# Output of a DFT surrogate for materials that may not exist (not calculations)

1. tetragonal Li2Tm2Bi2Se in I4/mmm: ML-r²SCAN+rVV10 elastic modulus c44 22.5 GPa